Estimates for ideal, clean interfaces

Calculations on I41md NbP(001) on Pm-3n Cr3Si(100) with ML-estimated r²SCAN+rVV10 yield an interfacial work of separation of 4.45 J/m^2. Calculations on BaSb2O6(11-20) [P-31m]/SnO2(101) [P42/mnm] with ML-estimated r²SCAN+rVV10 yield an interfacial work of separation of 1.63 J/m^2. With ML-estimated r²SCAN+rVV10, we obtain for ZrRh3(100) [Pm-3m]/W(111) [Im-3m] an interfacial work of separation of 5.24 J/m^2. With ML-estimated r²SCAN+rVV10, we obtain for LaSn3(100) [Pm-3m]/ErSb(100) [Fm-3m] an interfacial work of separation of 1.07 J/m^2. Calculations on Pm-3m BaZrO3(100) on Pa-3 PtAs2(100) with ML-estimated r²SCAN+rVV10 yield an interfacial work of separation of 0.96 J/m^2. With ML-estimated r²SCAN+rVV10, we obtain for SrGa4(112) [I4/mmm]/ThCl4(001) [I41/amd] (remark: this method failed a lab check: work of separation) an interfacial work of separation of 0.58 J/m^2. Calculations on R-3m KDyS2(10-14) on C2/m BaBiO3(10-1) with ML-estimated r²SCAN+rVV10 yield an interfacial work of separation of 0.98 J/m^2. With ML-estimated r²SCAN+rVV10, we obtain for I4/mcm Nb5Ge3(110) on I-4 Ti3Ge(110) an interfacial work of separation of 4.05 J/m^2. With ML-estimated r²SCAN+rVV10, we obtain for YPd3(111) [Pm-3m]/V3B4(001) [Immm] an interfacial work of separation of 3.43 J/m^2. Calculations on P63/mmc Mg(10-11) on I-42d CdGeAs2(100) with ML-estimated r²SCAN+rVV10 (remark: this method failed a lab check: work of separation) yield an interfacial work of separation of 1.28 J/m^2. With ML-estimated r²SCAN+rVV10, we obtain for Mn5Ge3(10-10) [P63/mcm]/AlInAs2(100) [P-4m2] [zincblende (110)] (remark: this method failed a lab check: work of separation) an interfacial work of separation of 1.46 J/m^2. Calculations on NiS(11-20) [R3m]/RbNdSe2(0001) [R-3m] with ML-estimated r²SCAN+rVV10 (remark: this method failed a lab check: work of separation) yield an interfacial work of separation of 0.45 J/m^2.